Values estimated by a neural network (not calculations)

With ML-DFT (r2SCAN), we obtain for CdFe$_4$As$_4$P$_6$S$_{10}$ [Cm, No. 8] an estimated bandgap energy of 0.7 eV. Calculations on Gd and Ge on each other's sites in Gd$_2$GeO$_5$ [P2$_1$/c, No. 14] (charge: 0) with ML-DFT (r2SCAN) yield a close anti-site pair energy of 3.7 eV.